Surrogate-model predictions

| compound | theory | remark | W$_{sep}$ [J m⁻²] |
|---|---|---|---|
| orthorhombic Hf$_3$AlN(001)/tetragonal RbAgO(101) junction | estimated r2SCAN+rVV10 | this method failed a lab check: work of separation | 2.42 |